Rough figures, taken from calculations and perturbed at random

| Compound | Space group | System | Method | Remark | Result |
|---|---|---|---|---|---|
| Al2O3 | C2/m | Si_Al–V_Al pair, q = -2, θ-phase | approximate r2SCAN | - | migration barrier (along [0 1 0]) 3.91 eV |
| wurtzite AlN | - | interstitial H in charge state -1 | approximate r2SCAN | - | long-range migration barrier (along [0 0 1]) 1.8 eV |
| WSe2 | P63/mmc | -1 state of N on interstitial sites, bulk 2H | approximate HSE06 | - | hopping barrier for long-range diffusion (within the (0 0 1) plane) 2.95 eV |
| AlAs | - | -2 state of Ti_Al–V_Al pair, zinc-blende | approximate r2SCAN | - | migration barrier (in all three dimensions) 1.39 eV |
| C | - | Ga atom at an interstitial site carrying total charge +1, diamond-cubic | approximate HSE06 | - | long-range migration barrier (along [0 1 1]) 3.44 eV |
| Ni | - | H interstitial, fcc | approximate r2SCAN | - | migration enthalpy (in all three dimensions) 0.61 eV |
| Ti | P63/mmc | vanadium migration by the vacancy mechanism, hcp, on Ti's site, paired with a vacancy of Ti | approximate DFT (r2SCAN) | The search reached its limit of time before it had tried every likely hop, so a lower path is likelier than usual | migration barrier for 3D percolation 0.28 eV |
| β-Ga2O3 | - | Mg_Ga–V_Ga pair, q = -4 | approximate HSE06 | The guest and the vacancy have formal charges of one sign, so they may repel, and be kept together only by the definition | migration enthalpy (along [0 1 0]) 2.32 eV |
| ZnSe | - | diffusing Al interstitials, q = +3, zinc-blende | approximate r2SCAN | In r2SCAN a form with the displaced host atom further from the guest, or the host further rearranged, lies up to 0.2 eV below the lowest compact form | migration enthalpy (in all three dimensions) 2.33 eV |
| rutile TiO2 | - | Fe in interstitial configuration, q = +3, unpaired electrons: 3 | approximate r2SCAN | The test that the top is a first-order saddle didn't settle; If the spin changes on the way, to 5 unpaired electrons, the barrier in r2SCAN could be as low as 0.20 eV; In HSE06 the form with 5 unpaired electrons is 0.30 eV lower, and its own barrier is 0.24 eV | migration barrier (along [0 0 1]) 0.94 eV |
| Si | Fd-3m | Sn interstitial [0], diamond-cubic | approximate HSE06 | In r2SCAN a form with the displaced host atom further from the guest, or the host further rearranged, lies up to 0.1 eV below the lowest compact form | activation energy for migration (in all three dimensions) 0.84 eV |
| GaSb | - | Cr atom at an interstitial site carrying total charge +1, zinc-blende, unpaired electrons: 5 | approximate HSE06 | - | hopping barrier for long-range diffusion (in all three dimensions) 0.73 eV |
| rock-salt MgO | - | interstitial Al atom in the +3 charge state | approximate r2SCAN | - | migration barrier (in all three dimensions) 0.71 eV |
| LiTaO3 | R3c | Pt(i)(0), rhombohedral | approximate HSE06 | - | hopping barrier for long-range diffusion (along [2 1 1]) 0.61 eV |
| Y2O3 | - | +3 state of the F_O–V_O complex, bixbyite | approximate HSE06 | The guest and the vacancy have formal charges of one sign, so they may repel, and be kept together only by the definition | migration barrier (in all three dimensions) 1.18 eV |
| YOF | R-3m | mobile interstitial Ru [+1], rhombohedral, unpaired electrons: 1 | approximate HSE06 | The lowest form's or the saddle's largest moves, in the smaller cell and then in HSE06, add up to over 0.8 Å, so HSE06's value is less sure | activation energy for migration (within the (0 0 1) plane) 3.03 eV |
| 4H-SiC | - | Ru interstitial in charge state 0 | approximate r2SCAN | - | long-range migration barrier (within the (0 0 1) plane) 1.63 eV |
| InP | - | Ti atom at an interstitial site carrying total charge +4, zinc-blende | approximate r2SCAN | - | migration barrier (in all three dimensions) 2.54 eV |
| BeO | - | F(i)(+1), wurtzite | approximate r2SCAN | At the highest saddle the closed shell isn't the lowest electronic state | diffusion barrier (in all three dimensions) 2.85 eV |
| BAs | - | Mn interstitial carrying total charge +1, zinc-blende, unpaired electrons: 4 | approximate HSE06 | - | hopping barrier for long-range diffusion (in all three dimensions) 1.23 eV |
| ZnO | P63mc | Sn(i)^+4, wurtzite | approximate r2SCAN | r2SCAN's barrier changed by +0.32 eV from the smaller supercell to the larger, so it may not be converged in the cell's size; In r2SCAN another form that isn't compact lies up to 0.3 eV below the one that the barrier counts from | hopping barrier for long-range diffusion (within the (0 0 1) plane) 1.91 eV |
| monoclinic ZrO2 | - | In(i), q = +1 | approximate r2SCAN | - | long-range migration barrier (within the (1 0 0) plane) 2.01 eV |
| Cu2O | - | interstitial H atoms in the -1 charge state, cuprite | approximate r2SCAN | The lowest form's or the saddle's largest moves, in the smaller cell and then in HSE06, add up to over 0.8 Å, so HSE06's value is less sure | migration barrier (in all three dimensions) 0.39 eV |
| BN | - | Zr on interstitial sites with charge +4, zinc-blende | approximate r2SCAN | In r2SCAN a form with the displaced host atom further from the guest, or the host further rearranged, lies up to 0.6 eV below the lowest compact form | long-range migration barrier (in all three dimensions) 3.67 eV |
| Si3N4 | - | interstitial P atom in charge state +1, β-phase | approximate HSE06 | - | activation energy for migration (along [0 0 1]) 0.41 eV |
| HfSiO4 | - | Au on interstitial sites with charge -1, zircon-type | approximate HSE06 | - | migration barrier (along [0 0 1]) 0.47 eV |
| InGaZnO4 | - | Ge interstitial carrying total charge +4, ordered crystalline | approximate HSE06 | In r2SCAN a form with the displaced host atom further from the guest, or the host further rearranged, lies up to 0.9 eV below the lowest compact form | migration barrier (along [0 1 0]) 1.47 eV |
| GaP | F-43m | Sn migration by the vacancy mechanism, zinc-blende, on Ga's site, paired with a vacancy of Ga, charge -2 | approximate HSE06 | - | hopping barrier for long-range diffusion (in all three dimensions) 2.55 eV |
| GeO2 | P42/mnm | interstitially diffusing Ga carrying total charge +3, rutile | approximate r2SCAN | - | migration energy (along [0 0 1]) 0.41 eV |
| fcc Rh | - | F atom at an interstitial site | approximate r2SCAN | - | kinetic barrier to long-range diffusion (in all three dimensions) 1.23 eV |
| Y3Al5O12 | Ia-3d, no. 230 | interstitial vanadium diffusion, garnet, +4 charge state, unpaired electrons: 1 | approximate r²SCAN | In r2SCAN a form with the displaced host atom further from the guest, or the host further rearranged, lies up to 0.2 eV below the lowest compact form | migration barrier (in all three dimensions) 0.97 eV |
| Ge | - | Bi substituting Ge and migrating via a Ge vacancy [-2], diamond-cubic, unpaired electrons: 1 | approximate HSE06 | At the lowest form or the saddle a carrier is only weakly bound, and spreads over much of the supercell; The program warned of excitonic_instability at the lowest form or on the highest hop, so an electronic state may not be the lowest | migration energy (in all three dimensions) 1.12 eV |